Properties predicted by machine learning for known or invented materials.

ML-r²SCAN+rVV10 with HSE06 band edges predicts that the interface between Os(0001) and GaN(101̄0) (wurtzite type) has an n-type SBH of 1.50 eV.

ML-r²SCAN+rVV10 gives Na₂SnTe₂ (Pm) an electron effective mass m* of 0.31 mₑ.

ML-DFT-r2SCAN predicts that HfSiO₄ covered by Ba₃Ta (remark: a learned potential made the glass) has an unrelaxed W_sep of 2.58 J m-2.

ML-DFT-r2SCAN predicts that Fe₄Pd₅(310) surface (P4/mmm) has an E_vac − E_F of 4.47 eV.

ML-r²SCAN+U gives Zn₂SnPbI₆Br₆ (P1̄) an electron effective mass m* of 0.95 mₑ.

ML-r²SCAN+D3 gives amorphous SiSbSe (atomic ratio Si:Sb:Se = 23:10:67) (remark: a learned potential made the glass) a predicted band gap (tail states excluded) of 2.08 eV.

ML-r²SCAN+rVV10 gives Cd₅SSe₄ (P3m1) an isotropic average of the lattice thermal conductivity tensor at room temperature without isotopic disorder (phonon Boltzmann equation, r2SCAN meta-GGA) of 4.8 W m⁻¹ K⁻¹.

ML-DFT-r2SCAN gives Al and Ge on each other's sites in AlGaFe3Ge2 (Immm) (charge: 0) an antisite pair formation energy (nearby sites) of 0.13 eV.